Estimates from a network trained on simulations for possibly hypothetical materials (not calculations)

When the a-SiO2/a-HfO2 interface with WO_x interlayer (W dose 3.6×10¹⁴ cm⁻²) is calculated with ML-DFT-r2SCAN (remark: a learned potential made the glass; this method failed a lab check; the HfO2 is largely crystalline), the V_th shift is -0.222 V.

When amorphous Al45Si46Ta9 oxynitride with 16% N is calculated with ML-DFT-r2SCAN (remark: a learned potential made the glass), the estimated bandgap energy with band tails included is 3.31 eV.

We ran ML-DD-r2SCANH with spin-orbit coupling on Ca2MnSe3 (Cmcm) and found that its estimated VBM–CBM gap is 3.24 eV.

When ordered Y5Al0.5Ga13.5Pd (F-43m) is calculated with ML-DFT-r2SCAN, the plasma frequency ω_p is 2.66 eV.

We ran ML-r2SCAN+U+rVV10 on RaGd2NiO5 (Immm) and found that its compression modulus is 142 GPa.

When amorphous gallium hafnium aluminum scandium oxide (Ga0.53Hf0.3Al0.09Sc0.08O1.65) is calculated with ML-DFT-r2SCAN (remark: a learned potential made the glass), the estimated bandgap energy with band tails included is 3.70 eV.

We ran ML-DFT-r2SCAN on amorphous Sn76Zn20Zr4 oxide (remark: a learned potential made the glass) and found that its dielectric constant κ (static) is 14.9.

When C5H7BrO2 (P212121) is calculated with ML-DFT-HSE06, the estimated VBM–CBM gap is 5.51 eV.

We ran ML-r2SCAN with HSE06 band edges on Zr at the Y position (Zr_Y) in LuO7Si2Y (P63) (remark: further charges may be stable) and found that its (+/0) CTL above the VBM is 5.27 eV.

When crystalline HfRe on amorphous HfO2 is calculated with ML-DFT-r2SCAN (remark: a learned potential made the glass), the ideal work of separation with unrelaxed surfaces is 4.18 J/m².

We ran ML-DFT-r2SCAN on the AlAs (001)/TiRh3 interface and found that its interface energy E_int is 0.35 J/m².

When the BaxCa1−xHfO3 (x = 0.5)–LaScO3 heterointerface on a (001) SrSnO3 substrate is calculated with an ML model of a dielectric-dependent hybrid + spin-orbit coupling (remark: this method failed a lab check), the valence band offset of the first layer with respect to the second layer is -0.54 eV.

When Ag7O32PdSV7 (P1) is calculated with ML-DFT-PBEsol, the G-modulus is 15.4 GPa.

We ran ML-DFT-r2SCAN on Ca2Ga3GePt4 (P-4m2) and found that its plasma frequency ω_p is 4.40 eV.

We ran ML-r2SCAN+rVV10 on monolayer PtS2 on Ag(100) and found that its work of separation without relaxation is 0.91 J/m².

We ran ML-DFT-HSE06 on amorphous Si29Se55Te16 (remark: a learned potential made the glass) and found that its estimated E_g excluding tail states is 2.48 eV.

We ran ML-DFT-r2SCAN on the (101) surface of ClNbPb2S8Se2 (P21) (from the bulk band edges) and found that its ionisation energy is 5.74 eV.

When a-ZrO2 with a Bi3Pt overlayer is calculated with ML-DFT-r2SCAN (remark: a learned potential made the glass), the ideal work of separation with unrelaxed surfaces is 0.16 J/m².

When the ZnxCd1−xSe (x = 0.5)–AlxGa1−xAs (x = 0.5625) heterointerface on a (001) GaAs substrate is calculated with ML-HSE06 + spin-orbit coupling (remark: this method failed a lab check), the valence band offset of the first layer with respect to the second layer is -0.51 eV.

When a neutral missing Mg atom (V_Mg) in MgO3Sn (R3c) (Mg-rich growth conditions) is calculated with ML-DFT-r2SCAN, the energy of formation is 9.98 eV.

We ran ML-DFT-r2SCAN on BiRh6Sn5 (P-6) and found that its G-modulus is 59 GPa.

We ran ML-DFT-HSE06 on In on Cd's site in MgCd3Te4 (P-43m) (remark: further charges may be stable) and found that its (+/0) CTL above the VBM is 1.96 eV.

When the (10-14) surface of ordered GeTe0.5S0.5 (R-3m) is calculated with ML-RPBE, the energy of hydrogen adsorption with the revised Perdew–Burke–Ernzerhof (RPBE) functional is 0.63 eV.

We ran ML-DFT-PBEsol on the (312) surface of Al2Fe (I4/mcm) and found that its work function Φ is 4.38 eV.